compound, symmetry, case, functional, remark, result
Ni7Sb3, C2/m, -, ML-r2SCAN, -, estimated band gap E_g 0.00 eV
TiSi2(001) (Fddd) covered by YZn(100) (Pm-3m), -, -, ML-r²SCAN+rVV10, this method failed a lab check, interfacial work of separation 3.00 J m-2
W3Si, Cmc21, -, ML-r2SCAN, -, estimated band gap E_g 0.00 eV
(10-10) CrTiWO6 surface, P63, -, ML-r²SCAN+rVV10, -, ionization potential (IP) 5.55 eV
Co3Ge, Pm-3m, -, ML-r2SCAN, -, average linear thermal expansion coefficient at 300 K 14.1 ppm/°C
(001) S2B2O9 surface, C2, -, ML-r2SCAN, -, ionization potential (IP) 9.38 eV
NbSi, Pnma, -, ML-PBEsol, -, ρ(300 K) 25.2 μΩ·cm
InNb3S9, P4332, -, ML-r²SCANh, -, static relative permittivity 14.6
(010) Cd3Ta2O8 surface, C2/c, from the bulk band edges, ML-r2SCAN, -, ionization potential (IP) 6.99 eV
YbNi4Si, Cmmm, -, ML-r2SCAN, without LO-TO splitting, highest-frequency Γ mode without LO–TO splitting 386 cm⁻¹
amorphous Zr40Hf33Y27 oxynitride with 60% N, -, -, ML-r²SCAN+rVV10, a learned potential made the glass, mass density 6.86 g/cm3
(100) TiPd2In surface, Pnma, -, ML-r2SCAN, -, work function φ 4.16 eV